Machine-learning estimates, not calculations

AcOCl(001) covered by MgSe(100)
functional: ML-estimated r2SCAN+rVV10
work of separation per unit area: 0.32 J m⁻²

YPt₃(111) covered by Fe(110)
functional: ML-estimated r2SCAN+rVV10
work of separation per unit area: 3.74 J m⁻²

Fm-3m Ca(110) on Fm-3m HfN(100)
functional: ML-estimated r2SCAN+rVV10
work of separation per unit area: 1.09 J m⁻²

Ca₂Nb₂O₇(110) covered by Gd₂Sn₂O₇(110)
functional: ML-estimated r2SCAN+rVV10
work of separation per unit area: 2.58 J m⁻²

IrP₃(100) covered by Ni₃Se₂(101̄1)
functional: ML-estimated r2SCAN+rVV10
remark: this method failed a lab check: work of separation
work of separation per unit area: 1.52 J m⁻²

ScS(100) covered by Ta₂GaC(0001)
functional: ML-estimated r2SCAN+rVV10
work of separation per unit area: 2.37 J m⁻²

LaPt₂(110) covered by Ag(110)
functional: ML-estimated r2SCAN+rVV10
work of separation per unit area: 2.12 J m⁻²

MoP(101̄1) covered by YPt₂(110)
functional: ML-estimated r2SCAN+rVV10
work of separation per unit area: 3.21 J m⁻²

Rb₂S₃(110) covered by Ag(110)
functional: ML-estimated r2SCAN+rVV10
remark: this method failed a lab check: work of separation
work of separation per unit area: 0.55 J m⁻²

Pm-3m FeNi3(100) on F-43m BeTe(100)
functional: ML-estimated r2SCAN+rVV10
remark: this method failed a lab check: work of separation
work of separation per unit area: 2.11 J m⁻²

BaSrTi₂O₆(110) [perovskite (100)] covered by ZnAl₂Se₄(100)
functional: ML-estimated r2SCAN+rVV10
work of separation per unit area: 0.4 J m⁻²

HfGe₂(010) covered by BaNb₇O₉(001)
functional: ML-estimated r2SCAN+rVV10
work of separation per unit area: 1.6 J m⁻²

ErMg(111) covered by Cr₃C(010)
functional: ML-estimated r2SCAN+rVV10
work of separation per unit area: 3.81 J m⁻²

Pbcn Mo2C(101) on P6/mmm YSi2(10-10)
functional: ML-estimated r2SCAN+rVV10
work of separation per unit area: 3.37 J m⁻²

Fe₂O₃(0001) covered by WSe₂(0001)
functional: ML-estimated r2SCAN+rVV10
work of separation per unit area: 0.55 J m⁻²

Pm-3m NbO(100) on Ibam Ba2ZnAs2(010)
functional: ML-estimated r2SCAN+rVV10
remark: this method failed a lab check: work of separation
work of separation per unit area: 1.13 J m⁻²